These calculated values have been blurred a little, so none is exact

The nearest-neighbour configuration of substitutional As on the N site and a vacancy on the N sublattice in wurtzite GaN was studied in approximate HSE06, where its neutral binding energy equals 1.12 eV. B on interstitial sites [-1] in HfSiO4 (zircon-type) was studied in approximate r2SCAN, where its long-range migration barrier (along [0 1 0]) equals 1.68 eV. A complex of substitutional O on the N site and substitutional O on the N site at nearest-neighbour separation in sinoite (Si2N2O) was studied in approximate HSE06, where its binding energy (attraction positive) for O_N(-1) + O_N(-1) → O_N–O_N(-2) equals 0.64 eV. Zn_Ti–V_Ti pair in TiC (rock-salt) was studied in approximate r2SCAN (remark: The search reached its limit of time before it had tried every likely hop, so a lower path is likelier than usual; The C atoms round a vacancy of Ti can bond to each other in many ways, of which a search meets only some), where its activation energy for migration (in all three dimensions) equals 5.61 eV. N on O's site in bixbyite In2O3 in Ia-3 was studied in approximate HSE06 (remark: N_O(+5) may not be converged), where its location of ε(+5/+4) above the valence band edge equals 0.17 eV. Mobile interstitial N [0] in WS2 in P63/mmc (bulk 2H, unpaired electrons: 1) was studied in approximate r2SCAN, where its diffusion barrier (within the (0 0 1) plane) equals 3.04 eV. F on O's site next to a vacancy of La in rhombohedral LaAlO3 in R-3c was studied in approximate HSE06, where its +1/0 level, VBM-referenced equals 0.37 eV. A complex of C occupying one Si site and one F atom in place of a host O atom at nearest-neighbour separation in alpha-quartz SiO2 in P3221 was studied in approximate HSE06, where its thermodynamic +1/0 level above the valence band equals 4.91 eV. Ti replacing a Zr atom in monoclinic ZrO2 was studied in approximate HSE06, where its -1/-2 charge-state transition energy above the VBM equals 5.16 eV. Interstitially diffusing Sb with charge -1 in BN in P63/mmc (hexagonal) was studied in approximate HSE06 (remark: The lowest form's or the saddle's largest moves, in the smaller cell and then in HSE06, add up to over 0.8 Å, so HSE06's value is less sure), where its rate-limiting migration barrier (within the (0 0 1) plane) equals 0.14 eV. Within approximate HSE06, a vacancy of O next to interstitial H in β-Ga2O3 (remark: the atom fills the vacancy) is found to have a thermodynamic charge transition level (+3/+1) from the valence band of 2.39 eV. Within approximate HSE06, B on Mg's site next to F on O's site in MgO in Fm-3m (remark: B_Mg–F_O can rearrange into a lower defect) is found to have a binding energy, neutral complex from neutral partners of 2.07 eV. Within approximate HSE06, a V_Si vacancy beside a P atom occupying a Ge site in SiGe, ordered as zinc blende (the real alloy is random) is found to have a reaction energy gain for P_Ge(+1) + v_Si(0) → P_Ge–v_Si(+1) of 0.97 eV. Zr_Cu + V_Cu complex in fcc Cu was studied in approximate r2SCAN, where its migration barrier (in all three dimensions) equals 1.21 eV. The Si_Hf-W_Hf complex in monoclinic HfO2 in P21/c was studied in approximate HSE06, where its binding energy (positive if they attract) (Si_Hf(0) + W_Hf(+1) → Si_Hf–W_Hf(+1)) equals 0.52 eV. Within approximate HSE06, the W-on-Hf substitution in the first coordination shell of Al occupying one Hf site in HfZrO4 in Pc (an ordered alloy) is found to have a fixed-charge binding energy (q = +1) of 0.66 eV. One N atom in place of a host C atom paired with N substituting for C at nearest-neighbour distance in 4H-SiC was studied in approximate HSE06, where its pair binding energy for a Fermi level at mid-gap equals -0.11 eV. The B_Ga-Ga_As complex in zinc-blende GaAs in F-43m was studied in approximate HSE06 (remark: B_Ga–Ga_As can rearrange into a lower defect), where its position of the 0/-1 level above the VBM equals 1.01 eV. Within approximate r2SCAN, the Zr interstitial, q = +4 in YF3 (orthorhombic) (remark: The lowest form's or the saddle's largest moves, in the smaller cell and then in HSE06, add up to over 0.8 Å, so HSE06's value is less sure) is found to have a migration barrier (along [0 1 0]) of 1.43 eV. Within approximate HSE06, a Ga atom occupying an Al site next to interstitial O in sapphire (Al2O3) (remark: the host may rearrange around Ga_Al–O_i(+2)) is found to have a (+2/+1) level measured from the valence band maximum of 0.43 eV. Within approximate HSE06, a Si_As substitution paired with a vacancy on the As site in cubic BAs in F-43m (remark: Si_As–v_As(-1) can rearrange into a lower defect; Si_As–v_As(-2) can rearrange into a lower defect) is found to have a E(-1/-2) − E_VBM of 1.5 eV. Substitutional phosphorus on the germanium sublattice in alpha-quartz GeO2 was studied in approximate HSE06 (remark: the host may rearrange around P_Ge(-1)), where its location of ε(+1/-1) above the valence band edge equals 4.98 eV. A nearest-neighbor pair of a H_i interstitial and a C_N substitution in wurtzite AlN in P63mc was studied in approximate HSE06, where its binding energy with pair and constituents neutral equals 4.74 eV. The F_O-Y_Zr complex in zircon-type ZrSiO4 was studied in approximate HSE06 (remark: the host may rearrange around F_O–Y_Zr(-2)), where its ε(0/-2) above the valence band maximum equals 5.79 eV. As on Ge's site next to Bi on Ge's site in germanium was studied in approximate HSE06, where its binding energy (positive if they attract) (Fermi level at the conduction band's bottom) equals 0.91 eV. Substitutional W on the Mo site and one Se atom in place of a host S atom on neighbouring sites in 2H-MoS2 was studied in approximate HSE06, where its binding energy (positive if they attract) (Fermi level at mid-gap) equals 0.27 eV. Substitutional P on the In site next to the Si_In substitutional defect in zinc-blende InP was studied in approximate HSE06, where its binding energy (positive if they attract) (between neutral defects) equals 0.44 eV. Within approximate HSE06, a nearest-neighbor pair of a H atom at an interstitial site and Ta in place of one Sn atom in rutile SnO2 in P42/mnm is found to have a binding energy, neutral complex from neutral partners of -0.1 eV. Within approximate HSE06, the Zn monovacancy next to Si at a site normally held by Ga in crystalline InGaZnO4, with Ga and Zn ordered in rows (remark: the host may rearrange around v_Zn(0)) is found to have a E_B (neutral) of 2.06 eV. Within approximate HSE06, the Br interstitial [-1] in LiTaO3 (rhombohedral) (remark: In r2SCAN another form that isn't compact lies up to 0.5 eV below the one that the barrier counts from; The lowest form's or the saddle's largest moves, in the smaller cell and then in HSE06, add up to over 0.8 Å, so HSE06's value is less sure) is found to have a migration energy (in all three dimensions) of 0.94 eV. Within approximate HSE06, migration of interstitial Cr in ZnO in P63mc (wurtzite, charge +3, unpaired electrons: 3) is found to have a rate-limiting migration barrier (within the (0 0 1) plane) of 1.14 eV. Within approximate HSE06, the Al_Y substitutional defect with N on the O sublattice as its nearest neighbour in bixbyite Y2O3 is found to have a transition level above valence band (0/-1) of 3.44 eV.